Crystal; Symmetry; Method; Remark; Result
amorphous Ge28Ga21Te51; -; ML-r2SCAN; a learned potential made the glass; static k value 20.5
AcIr6Si4; P-6m2; ML-r2SCAN; -; ΔE_f -0.86 eV/atom
In0.75Al0.125Ga0.125P/In0.3125Ga0.6875As0.125P0.875 heterojunction grown on Ge(110); -; ML-HSE06 + SOC; this method failed a lab check; CBO (second layer relative to the first layer) 0.07 eV
nickel (111) on top of Ti-ended titanium tin carbide (0001) (211 MAX type); -; ML-r2SCAN+rVV10; this method failed a lab check; work of separation 5.26 J/m²
NbCr2 on an aluminum arsenide (001) substrate; -; ML-r2SCAN; -; energy per unit interface area 1.02 J/m²
a-Si0.48Sr0.43Te0.09O1.57; -; ML-r2SCAN; a learned potential made the glass; static k value 9.3
monoclinic CaPb2WO6; C2/m; ML-r2SCAN; -; electron effective mass 0.84 m₀
monoclinic RbScGeTe3; P2_1/m; ML-r2SCAN; -; clamped-ion dielectric permittivity ε(∞) 9.0
Ca2Zn4CdSnS5O4; P3m1; ML-r2SCAN+rVV10; -; modulus of rigidity 29.5 GPa
ScPd on a gallium phosphide (100) substrate; -; ML-r2SCAN; -; energy per unit interface area -0.06 J/m²
gallium nitride channel with an amorphous Sc0.9Sn0.1O1.55 dielectric; -; ML-r2SCAN with hybrid band edges; "a learned potential made the glass; this method failed a lab check"; conduction-band offset ΔE_c (barrier for electrons) 1.30 eV
P4/nmm zirconium silicon sulfide (001) on P6_3/mmc Pt2B (10-10); -; ML-r2SCAN+rVV10; this method failed a lab check; work of separation 1.27 J/m²